Machine-learning estimates, not calculations

Compound; Symmetry; System; Functional; Remark; Result
Hf0.5Zr0.5O2 in hafnia's polar orthorhombic form, with Hf and Zr in alternate (001) planes; -; Ag substituting for Zr paired with a Mg atom occupying a Zr site; estimated HSE06; shallow levels aren't counted; E(-3/-4) − E_VBM 2.16 eV
CaF2; Fm-3m; vacant F site and the Te-on-F substitution on neighbouring sites; estimated HSE06; shallow levels aren't counted; transition level above valence band (+3/+2) 1.78 eV